Calculated results with some random noise added

{"compound": "4H-SiC", "space_group": "P63mc", "system": "Cl at a C site next to Ti substituting for Si", "method": "approximate HSE06", "binding energy (positive if they attract) (Cl_C(0) + Ti_Si(0) → Cl_C–Ti_Si(0)) [eV]": 0.91}